Surrogate-model predictions for known or invented materials.

Task: estimate the ML-HSE06 result for Si at the B position in takedaite (tricalcium diborate) (remark: further charges may be stable).
Answer: (+/0) level relative to the valence band maximum 3.49 eV

Task: estimate the ML-r2SCAN, from the Fermi surface result for MgAlC (R-3m).
Answer: mean plasma frequency 3.38 eV

Task: estimate the ML-r2SCAN+rVV10 result for C7H15FN2O (P21).
Answer: conduction-band effective mass 3.9 m_0

Task: estimate the ML-r2SCAN result for a-N0.76B0.15Lu0.09 (remark: a learned potential made the glass).
Answer: density ρ 4.65 g cm⁻³

Q: What does ML-r2SCAN+rVV10 with HSE06 band edges give for monolayer HfSe2 on Tl(10-10) (remark: this method failed a lab check)?
A: The electron barrier height is 0.18 eV.

Q: What does an ML model of a learned potential give for a-S0.45Sb0.21Se0.18Mg0.16?
A: The density ρ is 3.86 g cm⁻³.

Q: What does ML-r2SCAN with hybrid band edges give for a B0.9Be0.1O1.45/SiGe stack (remark: a learned potential made the glass; this method failed a lab check)?
A: The conduction band offset (B0.9Be0.1O1.45 relative to SiGe) is 4.12 eV.

Task: estimate the ML-r2SCAN result for BaNiZn2 (Cmcm).
Answer: plasma frequency ω_p 3.92 eV

Task: estimate the ML-r2SCAN+rVV10 result for ordered SrSe0.75Te0.25 (R-3m) (temperature: 300 K).
Answer: monoisotopic lattice thermal conductivity 7.4 W/(m·K)

Task: estimate the ML-r2SCAN+U result for Li3Mn8O16 (Pm).
Answer: shear modulus 64 GPa

Q: What does ML-r2SCAN give for Ti20Ga6Si4C3 (P1)?
A: The shear modulus is 90 GPa.

Q: What does an ML model of a learned potential give for a-S0.52Te0.28Sb0.12Si0.08?
A: The density ρ is 3.83 g cm⁻³.

Task: estimate the ML-r2SCAN result for Hf2Ni2Pd (I4/mmm).
Answer: incompressibility 173 GPa

Q: What does ML-DD-RSH-CAM give for a N monovacancy in YGa7N8 (Cm) (remark: further charges may be stable)?
A: The (0/-) level relative to the valence band maximum is 3.31 eV.

Q: What does ML-r2SCAN give for P-doped Ni at 500 K?
A: The ΔG_seg at grain boundaries is -1.06 eV.

Q: What does ML-r2SCAN+rVV10 give for zirconium(0001) on top of lanthanum scandate (001) (orthorhombic perovskite type) (remark: this method failed a lab check)?
A: The work of separation is 2.17 J/m2.

Task: estimate the ML-r2SCAN with HSE06 band edges result for Cl at the O position in aluminium tantalate (C2/m) (remark: further charges may be stable).
Answer: (0/-) level relative to the valence band maximum 5.38 eV

Q: What does ML-r2SCAN+rVV10 give for the (301) surface of Sn3AsSe2 (I4/mmm)?
A: The γ_surf is 0.40 J/m2.

Task: estimate the ML-r2SCAN result for RbK3P2O7(201) surface (C2221).
Answer: γ_surf 0.40 J/m2

Task: estimate the ML model of the study of adsorption in HSE06+D4 (starting from r2SCAN's structures) result for the (010) surface of Zr3AlB4 (Immm).
Answer: HSE06-D4 E_ad of O -2.71 eV

Task: estimate the ML-r2SCAN with HSE06 band edges result for Ca at the Sr position in strontium scandate (Pnma) (optimal growth conditions for forming the defect) (remark: further charges may be stable).
Answer: E_form (E_F at midgap) 0.13 eV

Q: What does ML-r2SCAN+rVV10 give for ordered Al0.5In0.5BiS3 (C2/m) (remark: without LO-TO splitting)?
A: The highest phonon wavenumber at q = 0 (without LO–TO splitting) is 386 cm^-1.

Q: What does ML-HSE06 give for indium(II) bromide (Pnna)?
A: The estimated band gap E_g is 3.00 eV.

Q: What does ML-r2SCAN give for Bi2MgO5 (P21/c) (temperature: 300 K)?
A: The monoisotopic lattice thermal conductivity is 2.07 W/(m·K).

Task: estimate the ML-r2SCAN+rVV10 result for SrLa2Se4 (Cmcm).
Answer: conduction-band effective mass 0.66 m_0

Task: estimate the ML-r2SCAN and r2SCAN+rVV10 result for K2NaPrCl6 (Fm-3m).
Answer: static dielectric constant κ 8.6

Task: estimate the ML-r2SCAN with HSE06 band edges result for a Gd-on-Cu antisite defect in Gd3CuGeS7 (P63) (optimal growth conditions for forming the defect) (remark: further charges may be stable).
Answer: E_form (E_F at midgap) 2.32 eV

Q: What does ML-r2SCAN+rVV10 give for Fm-3m ZrC(100) on Pna21 MgSiN2(100) (remark: this method failed a lab check)?
A: The work of separation is 1.62 J/m2.

Q: What does ML-r2SCAN with HSE06 band edges give for Li at the Cd position in cadmium silicon diarsenide (I-42d) (remark: further charges may be stable)?
A: The (0/-) level relative to the valence band maximum is 0.00 eV.

Q: What does ML-r2SCAN+rVV10 give for CuZnZrTe3 (C2/m)?
A: The incompressibility is 44.1 GPa.

Q: What does ML-r2SCAN+rVV10 give for tantalum diarsenide (100) grown on aluminum phosphide (111)B, coincidence cell 2 (remark: this method failed a lab check)?
A: The work of separation is 1.78 J/m2.

Task: estimate the ML-HSE06+SOC result for AlP/In0.375Ga0.625As0.125P0.875 on GaAs(110) (remark: this method failed a lab check).
Answer: valence band offset (AlP relative to In0.375Ga0.625As0.125P0.875) -0.54 eV